Estimates, from a fitted model

Columns: ML-estimated band-gap energy [eV]; ML-estimated Youngs modulus [gigapascals]; ML-estimated Debye temperature θ_D [K]; ML-estimated volume per atom [Å³]
lanthanum mercury sulfide (La$_2$HgS$_4$): 2.26, 67, 224, 25
Tb$_3$AsO$_7$ (P-1, no. 2): 4.79, 170, 419, 13.4
Ag$_9$K$_4$Sb$_4$Se$_{12}$: 1.60, 25, 142, 27
In$_2$Cs$_2$SiO$_6$: 3.81, 80, 288, 17.1
C$_4$N$_{3.75}$Br$_{1.25}$O$_3$: 3.25, 15, 207, 14.7
FeH$_5$O$_4$: 3.11, 70, 500, 8.0
Zn$_{1.04}$Si$_{0.31}$Ag$_{2.03}$Ge$_{0.66}$Se$_{3.9}$S$_{0.1}$: 1.80, 47, 202, 24
N$_{1.9}$Se$_{0.1}$: 5.25, 7.1, 139, 17.5